Surrogate-model predictions for possibly hypothetical materials (not first-principles results).

Within ML-r2SCAN+rVV10 shifted to the HSE06 gap, CF7ClAcN2O6 in Pnma is found to have an ideal PCE at 0.5 μm absorber thickness (direct transitions only) of 0 %.
Within ML-r2SCAN shifted to the HSE06 gap, InNiLiF6 in P4_2nm is found to have an ideal PCE at 0.5 μm absorber thickness (direct transitions only) of 0 %.
Within ML-r2SCAN+rVV10 shifted to the HSE06 gap, LuScAg2Te4 in I-4 is found to have an ideal PCE at 0.5 μm absorber thickness (direct transitions only) of 9 %.
Within ML-r2SCAN+rVV10 shifted to the HSE06 gap, C12H32N2O9 in C2 is found to have an ideal PCE at 0.5 μm absorber thickness (direct transitions only) of 0 %.
Within ML-r2SCAN+rVV10 shifted to the HSE06 gap, ThHf3Ba4Se12 in Pma2 is found to have an ideal PCE at 0.5 μm absorber thickness (direct transitions only) of 19 %.
Within ML-r2SCAN+rVV10 shifted to the HSE06 gap, C3H16As2Cl2O8 in C2/c is found to have an ideal PCE at 0.5 μm absorber thickness (direct transitions only) of 0 %.
Na9K3I4Br8 in P-42_1c was studied in ML-r2SCAN+rVV10 shifted to the HSE06 gap, where its ideal PCE at 0.5 μm absorber thickness (direct transitions only) equals 0 %.
Within ML-r2SCAN shifted to the HSE06 gap, NaTlO2 in I41/amd is found to have an ideal PCE at 0.5 μm absorber thickness (direct transitions only) of 8 %.